Surrogate-model predictions

{"compound": "sinoite (Si2N2O)", "system": "Te_N-Zr_Si complex", "method": "ML-HSE06", "binding energy evaluated at the valence band's top [eV]": 1.19}
{"compound": "rock-salt MgO", "system": "Fe interstitial, q = +3", "method": "ML-predicted r2SCAN", "hopping barrier for long-range diffusion [eV]": 0.8}
{"compound": "2H-MoS2", "space_group": "P63/mmc", "system": "nearest-neighbor pair of Y substituting for Mo and a Mo atom occupying a S site", "method": "ML-predicted HSE06", "binding energy associated with Mo_S(+1) + Y_Mo(-1) + h⁺ → Mo_S–Y_Mo(+1) [eV]": 1.13}
{"compound": "bulk 2H-WSe2", "system": "Si in place of one Se atom beside an O_Se substitution", "method": "surrogate HSE06", "binding energy associated with O_Se(0) + Si_Se(-2) → O_Se–Si_Se(-2) [eV]": 0.07}
{"compound": "zinc-blende ZnSe", "space_group": "F-43m", "system": "Li on Zn's site next to P on Se's site", "method": "ML-predicted HSE06", "fixed-charge binding energy for Li_Zn(-1) + P_Se(-1) → Li_Zn–P_Se(-2) [eV]": -0.6}
{"compound": "bixbyite In2O3", "system": "+1 state of interstitial B atoms", "method": "estimated r2SCAN", "migration barrier [eV]": 1.68}
{"compound": "o-HfO2", "space_group": "Pca21", "system": "extra Ni atom between lattice sites directly beside a single Lu atom replacing Hf", "method": "ML-estimated HSE06", "remark": "shallow levels aren't counted", "thermodynamic +1/0 level above the valence band [eV]": 2.55}
{"compound": "HfZrO4", "space_group": "Pc", "system": "Li at a site normally held by Hf as a nearest neighbour of a single H interstitial, an ordered alloy", "method": "surrogate HSE06", "remark": "shallow levels aren't counted", "transition level for -2/-4 relative to the VBM [eV]": 4.69}
{"compound": "hexagonal La2O3", "system": "Hf on La's site next to interstitial C", "method": "ML-estimated HSE06", "energy released by the reaction Hf_La(-1) + C_i(-2) → Hf_La–C_i(-3) [eV]": 0.82}
{"compound": "α-quartz SiO2", "system": "Ga_Si substitutional defect and Y substituting for Si side by side", "method": "ML-predicted HSE06", "remark": "shallow levels aren't counted", "+1/0 transition level relative to the CBM (downward) [eV]": 6.69}
{"compound": "rhombohedral LaAlO3", "space_group": "R-3c", "system": "Ge on Al's site next to Ge on Al's site", "method": "estimated HSE06", "binding energy associated with Ge_Al(0) + Ge_Al(+1) → Ge_Al–Ge_Al(+1) [eV]": 0.02}
{"compound": "BeO", "system": "0 state of Sb in interstitial configuration, wurtzite", "method": "ML-predicted r2SCAN", "migration energy [eV]": 1.34}